Predictions of a model fitted to DFT for materials that may not exist.

With ML-HSE06+SOC, we obtain for the In0.125Ga0.875P0.75Sb0.25/InxGa1−xP (x = 0.25) heterojunction, coherently strained to (001)-oriented Si (remark: this method failed a lab check) a conduction band discontinuity ΔE_c (positive if higher in In0.25Ga0.75P) of 0.03 eV.
With ML-HSE06+SOC, we obtain for the Hg0.5Cd0.3125Mg0.1875Se/In0.9375Ga0.0625As0.8125Sb0.1875 heterojunction, coherently strained to (110)-oriented In0.375Al0.625Sb (remark: this method failed a lab check) a conduction band discontinuity ΔE_c (positive if higher in In0.9375Ga0.0625As0.8125Sb0.1875) of -0.06 eV.
With ML-HSE06+SOC, we obtain for Si0.40625Ge0.59375/GaAs0.875P0.125 on Ge(001) (remark: this method failed a lab check) a conduction band discontinuity ΔE_c (positive if higher in GaAs0.875P0.125) of 0.24 eV.
With ML-HSE06+SOC, we obtain for AlAs0.8125P0.1875/Al0.6875Ga0.3125As on InP(001) (remark: this method failed a lab check) a conduction band discontinuity ΔE_c (positive if higher in Al0.6875Ga0.3125As) of 0.22 eV.